Estimated by a model fitted to DFT

Compound, Space group, Case, Method, Result
wurtzite GaN, -, V_N vacancy next to a Cl_i interstitial, ML-HSE06, binding energy in the neutral charge state 2.76 eV
diamond cubic Si, Fd-3m, complex of the Zn_Si substitutional defect and substitutional O on the Si site at nearest-neighbour separation, ML-predicted HSE06, binding energy of the neutral pair 3.04 eV
fluorite cerium(IV) oxide, -, Na interstitial neighboring a vanadium interstitial, estimated HSE06 hybrid DFT, "association energy (Fermi energy at mid-gap, energy released on pairing) -0.05 eV"
wurtzite ZnO, P63mc, Ga_Zn substitution next to yttrium in place of one zinc atom, ML-predicted HSE06, fixed-charge binding energy (q = +2) -0.43 eV